A fitted model's guesses for known or invented materials (not first-principles results)

ML-r2SCAN+rVV10 predicts that amorphous Nb48Sc34La18 oxide (remark: a learned potential made the glass) has an average cation coordination number of 6.21.
ML-r2SCAN+rVV10 predicts that amorphous Hf62La21Ta17 oxide (remark: a learned potential made the glass) has an average cation coordination number of 6.50.